These calculated values have been blurred a little, so none is exact.

The short answer is that the approximate r2SCAN (1+/0) charge transition level above the VBM for vanadium at the Si position complexed with As at the Si position in 4H-SiC (No. 186) is about 1.00 eV.
Approximate HSE06 | Mg on Al's site next to N on O's site in alpha-Al2O3 (R-3c) (remark: Mg_Al–N_O(-2) is lower with its parts further apart) | (1-/2-) charge transition level above the VBM | about 3.5 eV
At the approximate r2SCAN level, the (0/1-) charge transition level above the VBM for Au on Si's site next to interstitial vanadium (V, which isn't a vacancy) in diamond cubic Si (Fd-3m) is 0.69 eV.
Our approximate r2SCAN estimate of the (1+/1-) charge transition level above the VBM for F at the O position in ferroelectric orthorhombic HfO₂ is about 4.71 eV.
In approximate r2SCAN, the (2+/0) charge transition level above the VBM associated with the H interstitial complexed with S at the N position in GaN is 1.86 eV.
What does approximate HSE06 give for the (0/1-) charge transition level above the VBM of Y at the Zr position complexed with Nb at the Zr position in monoclinic ZrO₂? 3.76 eV.
Checked the approximate r2SCAN (2-/3-) charge transition level above the VBM for W on Hf's site next to a vacancy of Zr in HfZrO4 (Pc, an ordered alloy) (remark: a level of W_Hf–v_Zr may be missing) and got 3.20 eV.
